Calculated results with some random noise added

Within approximate HSE, the (V_O–N_O) defect complex in monoclinic HfO2 (remark: N_O–v_O(+6) may not be converged) is found to have an association energy for N_O (q = +4) + V_O (q = +2) -> (N_O-V_O) (q = +6) (positive if bound) of -0.35 eV.
The (V_Si–V_O) defect complex in zircon-type ZrSiO4 was studied in approximate HSE (remark: v_O–v_Si(+2) can rearrange into a lower defect; the host may rearrange around v_O–v_Si(+2); v_O–v_Si can rearrange into a lower defect; v_Si(0) can rearrange into a lower defect; the host may rearrange around v_Si(0); v_Si can rearrange into a lower defect), where its association energy for V_O (q = +2) + V_Si (q = 0) -> (V_O-V_Si) (q = +2) (positive if bound) equals 3.28 eV.
Within approximate HSE, Ge on Ga's site next to Ge on Ga's site in wurtzite GaN (P63mc) is found to have an association energy for EF at midgap (positive if bound) of -0.69 eV.
The (V_Al–Ge_Al) defect complex in AlN was studied in approximate HSE (remark: v_Al can rearrange into a lower defect), where its association energy for Ge_Al (q = +1) + V_Al (q = -2) -> (Ge_Al-V_Al) (q = -1) (positive if bound) equals 0.91 eV.
The (V_O–V_Al) defect complex in θ-Al2O3 (C2/m) was studied in approximate HSE (remark: v_Al(-3) may not be converged), where its association energy for V_Al (q = -3) + V_O (q = 0) -> (V_Al-V_O) (q = -3) (positive if bound) equals 0.26 eV.
Within approximate HSE, the (C_i–P_Si) defect complex in 4H-SiC (P63mc) is found to have an association energy for P_Si (q = +1) + C_i (q = 0) -> (P_Si-C_i) (q = +1) (positive if bound) of 0.78 eV.
Nb on Zr's site next to a vacancy of O in monoclinic ZrO2 (P21/c) was studied in approximate HSE, where its association energy for Nb_Zr (q = +1) + V_O (q = +2) -> (Nb_Zr-V_O) (q = +3) (positive if bound) equals 0.06 eV.
The (H_i–Si_As) defect complex in GaAs was studied in approximate HSE, where its association energy for Si_As (q = -1) + H_i (q = +1) -> (Si_As-H_i) (q = 0) (positive if bound) equals 0.71 eV.
C on Si's site next to interstitial Cu in alpha-quartz SiO2 (P3221) was studied in approximate HSE (remark: C_Si–Cu_i can rearrange into a lower defect), where its association energy for neutral pair from neutral constituents (positive if bound) equals 1.41 eV.
The (N_Si–Ge_Si) defect complex in Si was studied in approximate HSE, where its association energy for Ge_Si (q = 0) + N_Si (q = 0) -> (Ge_Si-N_Si) (q = 0) (positive if bound) equals 0.07 eV.
Within approximate HSE, W on In's site next to interstitial F in InGaZnO4 (P2/m) (an ordered alloy) (remark: W_In(+3) may not be converged; F_i can rearrange into a lower defect) is found to have an association energy for W_In (q = +3) + F_i (q = -1) -> (W_In-F_i) (q = +2) (positive if bound) of 1.59 eV.
The (N_O–N_O) defect complex in anatase TiO2 was studied in approximate HSE (remark: N_O–N_O(+6) may not be converged; a level of N_O–N_O may be missing), where its association energy for N_O (q = +2) + N_O (q = +4) -> (N_O-N_O) (q = +6) (positive if bound) equals 2.56 eV.